All values below are estimates from a machine-learned model of what the named method would give, not calculations or measurements. Some random noise has been added.

If ML-estimated r2SCAN is used for an overlayer of Al(001) on Ti-ended TiB2(0001) (aluminium diboride structure) with 4.2e14 H atoms per square centimetre at the buried interface (remark: not checked against measurements), the resulting separation energy per unit area (after relaxation, impurity kept on the side that minimizes the energy) is 3.2 J/m2.
We report the ML-estimated r2SCAN+rVV10 film-substrate work of separation (including relaxation, with the impurity remaining on the surface where it is more stable) for Au(111) deposited over Cl at 0.78 monolayer coverage on TiSi2(010) (C49 structure) (remark: this method has passed no lab check, and failed one on pairs that react) as 0.4 J/m2.
As for the Cr(110)/SiO2(111) (α-cristobalite structure) boundary decorated with N impurities at 1.3e15 cm⁻² (remark: this method failed a lab check: a work of adhesion's change between two substrates), the interfacial work of separation with ML-estimated r2SCAN+rVV10 comes out at 0.7 J/m2.
With ML-estimated r2SCAN, the relaxed work of adhesion for an overlayer of Y(0001) on MoB(112) (α-MoB structure) with N at an areal density of 13.9 nm^-2 at the buried interface (remark: not checked against measurements) is about 2.16 J/m2.
Within ML-estimated r2SCAN+rVV10, the relaxed work of separation for Al(111) bonded to B-ended HfB2(0001) (aluminium diboride structure) with 11.8 S atoms per square nanometre in between (remark: this method has passed no lab check, and failed one on pairs that react) comes to 1.69 J/m².
For the relaxed film-substrate work of separation of the Pd(111)/Ti-ended TiB2(0001) (aluminium diboride structure) interface after the addition of 3.6 atoms of O per square nanometre (remark: not checked against measurements), ML-estimated r2SCAN yields 3.32 J/m2.
Applied to the Rh(111)/olivine-type BeAl2O4(100) junction incorporating N at 0.27 monolayer coverage (remark: this method failed a lab check: a work of adhesion's change between two substrates), ML-estimated r2SCAN+rVV10 gives the work of adhesion (energy per area to part the interface into relaxed surfaces, leaving the impurity where the energy is lower) as 1.6 J/m².
When Ir(111) bonded to HfO2(101) (tetragonal zirconia structure) with an amount of S equivalent to 0.29 ML in between (remark: not checked against measurements) is treated with ML-estimated r2SCAN, the interfacial work of separation is 0.09 J/m2.
With ML-estimated r2SCAN, the work of separation (relaxed, with the impurity staying on whichever surface gives the lower energy) for the CuAu(101)/Co2Si-type Ni2Si(210) boundary decorated with P at an areal density of 8.1 nm^-2 (remark: not checked against measurements) is 1.2 J/m².
For the Na(110)-on-Sn-ended Zr2SnC(0001) (211 MAX structure) interface carrying 1.50 ML of C (remark: not checked against measurements), the relaxed film-substrate work of separation expected from ML-estimated r2SCAN is 0.3 J/m².
With exchange and correlation described by ML-estimated r2SCAN+rVV10, the interfacial work of separation for the Re(0001)/MoC(10-10) (tungsten carbide structure) junction incorporating an amount of C equivalent to 2/3 ML (remark: this method has passed no lab check, and failed one on pairs that react) is about 4.0 J/m².
